Formula	Symmetry	Method	Predicted least direct gap [eV]
Sr2Ag2(NH2)3F5	P1	ML-HSE	3.68
Al₂Ga₆Fe₃CuO₁₈	R3, #146	ML-HSE	2.09
Rb₆OF₄	R-3c, #167	ML-r²SCAN	1.89
GdB₃O₆	P-6c2, #188	ML-HSE	6.76
C₆H₇ClO₄	P-1, #2	ML-HSE	5.34
Ti₃Hf₇O₂₀	Cmmm, #65	ML-HSE	4.26
K₂Na₃Ga₅Ge₅O₂₀	I4/mmm, #139	ML-HSE	4.85
RbNaAgCl3	P21/m	ML-r2SCAN+rVV10	3.02